A single tantalum impurity atom in Al was studied in ML-r2SCAN, where its enthalpy of solution from the pure element equals -0.7 eV.
Within ML-r2SCAN, a (221)-oriented Ga₅FeRe₃ surface [#63] is found to have a surface energy of 1.5 J/m^2.
Within ML-HSE06, CdSn₂I₆ [#148] is found to have an estimated bandgap of 2.6 eV.
TiO(C₂O₄) [#166] was studied in ML-r²SCAN+rVV10, where its estimated bandgap equals 1.5 eV.